ML estimates for materials that may not exist:

Y2Ni2B2ON (space group P4mm) was studied in ML-r²SCAN, where its reflectivity (650 nm) equals 41 %.

Within ML-r²SCAN, RhW3V4 (space group R3) is found to have a reflectivity (650 nm) of 63 %.

Within ML-r²SCAN, V2GaSi4Ge4Mo (space group C2/m) is found to have a reflectivity (650 nm) of 52 %.

Np2NiIr3 (space group R-3m) was studied in ML-r²SCAN, where its reflectivity (650 nm) equals 62 %.

PrAl9Ni6Se11 (space group C2/m) was studied in ML-r²SCAN, where its reflectivity (650 nm) equals 33 %.

Within ML-r²SCAN, LuTi3Nb4C4 (space group I4/mmm) is found to have a reflectivity (650 nm) of 51 %.

Ti5Ir2Bi2 (space group Cmce) was studied in ML-r²SCAN, where its reflectivity (650 nm) equals 51 %.

Within ML-r²SCAN, Co12TaB5 (space group Immm) is found to have a reflectivity (650 nm) of 59 %.

La2Cu2Al (space group P4/mbm) was studied in ML-r²SCAN, where its reflectivity (650 nm) equals 57 %.

Within ML-r²SCAN, SrNi4Se3 (space group P4/mmm) is found to have a reflectivity (650 nm) of 47 %.

Within ML-r²SCAN, ZrMg4Sn (space group Cmcm) is found to have a reflectivity (650 nm) of 58 %.

Y8Mg2CuAg (space group P4/mmm) was studied in ML-r²SCAN, where its reflectivity (650 nm) equals 55 %.